Output of a DFT surrogate for real and hypothetical materials

We ran ML-HSE06 on a F atom occupying an O lattice site in cubic SnBaO3 in #221 (remark: further charges may be stable) and found that its (+/0) defect level above the top of the valence band is 2.52 eV. When interstitial S in trigonal Ta2Pd3S8 in #164 is calculated with ML-HSE06 (remark: further charges may be stable), the (+/0) defect level above the top of the valence band is 0.44 eV. We ran ML-HSE06 on O on N's site in CaZrN2 in R-3m (remark: further charges may be stable) and found that its (+/0) defect level above the top of the valence band is 1.37 eV. We ran ML-HSE06 on a N vacancy defect in tetragonal CaBa2N2 in #139 (remark: further charges may be stable) and found that its (+/0) defect level above the top of the valence band is 1.18 eV. We ran ML-HSE06 on F on O's site in Sr2TiO4 in I4/mmm (remark: further charges may be stable) and found that its (+/0) defect level above the top of the valence band is 3.48 eV. When a Ta atom occupying a Mg lattice site in orthorhombic SnMgN2 in #33 is calculated with ML-r2SCAN with HSE06 band edges (remark: further charges may be stable), the (+/0) defect level above the top of the valence band is 2.33 eV. When an Al atom occupying a Zn lattice site in tetragonal Zn2OS in #122 is calculated with ML-r2SCAN with HSE06 band edges (remark: further charges may be stable), the (+/0) defect level above the top of the valence band is 2.54 eV. When an As atom occupying a Se lattice site in cubic CdSe in #216 is calculated with ML-HSE06 (remark: further charges may be stable), the (+/0) defect level above the top of the valence band is 0.19 eV. We ran ML-r2SCAN with HSE06 band edges on a Si atom occupying a Ga lattice site in cubic GaP in #216 (remark: further charges may be stable) and found that its (+/0) defect level above the top of the valence band is 2.18 eV. When Dy on Ag's site in RbAg3S2 in C2/m is calculated with ML-DD-RSH-CAM (remark: further charges may be stable; 4f levels left out), the (+/0) defect level above the top of the valence band is 1.50 eV. When a Mg atom occupying a Cu lattice site in orthorhombic Cu2O in #63 is calculated with ML-HSE06 (remark: further charges may be stable), the (+/0) defect level above the top of the valence band is 1.63 eV. We ran ML-DD-RSH-CAM on a Mg atom occupying a Cu lattice site in tetragonal AlCu2BS4 in #82 (remark: further charges may be stable) and found that its (+/0) defect level above the top of the valence band is 3.42 eV. We ran ML-HSE06 on a C atom occupying a N lattice site in orthorhombic AlInN2 in #33 (remark: further charges may be stable) and found that its (+/0) defect level above the top of the valence band is 0.58 eV. We ran ML-HSE06 on Mg on the Te site in tetragonal BeMgTe2 in #122 (remark: further charges may be stable) and found that its (+/0) defect level above the top of the valence band is 1.68 eV. When a Si atom occupying a B lattice site in tetragonal Al2SnB2O6F2 in #141 is calculated with ML-HSE06 (remark: further charges may be stable), the (+/0) defect level above the top of the valence band is 2.46 eV. When a Fe atom occupying a Li lattice site in orthorhombic Pb3Li14Rb2O14 in #71 is calculated with ML-r2SCAN with HSE06 band edges (remark: further charges may be stable), the (+/0) defect level above the top of the valence band is 3.07 eV.